These calculated values have been blurred a little, so none is exact.

The n-type Schottky barrier height for Ga (001) on a MgBr2 (0001) substrate (remark: this method failed a lab check: a barrier's change between two metals on one substrate), according to approximate r2SCAN+rVV10 with HSE06 band edges, is 1.8 eV.
The approximate r2SCAN+rVV10 with HSE06 band edges result for the n-type Schottky barrier height of R-3c Zr3O(10-11) on Pnma LaScO3(100) (remark: this method failed a lab check: a barrier's change between two metals on one substrate) is about 2.17 eV.
We consider TaB2 (0001) on a SiS2 (100) substrate (remark: this method failed a lab check: a barrier's change between two metals on one substrate), for which the approximate r2SCAN+rVV10 with HSE06 band edges n-type Schottky barrier height is 2.36 eV.
In approximate r2SCAN+rVV10 with HSE06 band edges, the n-type Schottky barrier height associated with PdGe (101) on a HgCdTe2 (100) [zincblende (110)] substrate (remark: this method failed a lab check: a barrier's change between two metals on one substrate) is 0.00 eV.
